Machine-learning estimates, not calculations

{"formula": "Fm-3m Co(111) on R-3m B6P(01-12)", "xc": "surrogate r²SCAN+rVV10", "remark": "this method failed a lab check: work of separation", "work of separation [J/m²]": 3.49}
{"formula": "Pm-3m YZn(100) on P6/mmm SrAg5(10-10)", "xc": "surrogate r²SCAN+rVV10", "work of separation [J/m²]": 2.49}
{"formula": "PtTe2(0001) on a Pt2Ge3(100) substrate", "xc": "surrogate r²SCAN+rVV10", "work of separation [J/m²]": 1.24}
{"formula": "P63/mmc AuSn(10-11) on Cmcm VB(010)", "xc": "surrogate r²SCAN+rVV10", "work of separation [J/m²]": 3.15}
{"formula": "Ni2B(101) on a NiTe2(0001) substrate", "xc": "surrogate r²SCAN+rVV10", "work of separation [J/m²]": 1.97}
{"formula": "R-3 NaBiO3(0001) on Ibam SiSe2(100)", "xc": "surrogate r²SCAN+rVV10", "work of separation [J/m²]": 0.16}
{"formula": "P4/nmm LaOBr(001) on Pnma NdBO3(100)", "xc": "surrogate r²SCAN+rVV10", "work of separation [J/m²]": 0.43}
{"formula": "GdNbO4(110) on an YOF(0001) substrate", "xc": "surrogate r²SCAN+rVV10", "work of separation [J/m²]": 0.78}
{"formula": "Fm-3m TaN(100) on Amm2 BaTiO3(100)", "xc": "surrogate r²SCAN+rVV10", "remark": "this method failed a lab check: work of separation", "work of separation [J/m²]": 2.13}
{"formula": "TiB(101) on a TiGa3(001) substrate", "xc": "surrogate r²SCAN+rVV10", "work of separation [J/m²]": 3.93}
{"formula": "Ir(100) on an YRh2(111) substrate", "xc": "surrogate r²SCAN+rVV10", "work of separation [J/m²]": 4.9}
{"formula": "Pd(110) on a SrHfO3(001) substrate", "xc": "surrogate r²SCAN+rVV10", "remark": "this method failed a lab check: work of separation", "work of separation [J/m²]": 1.67}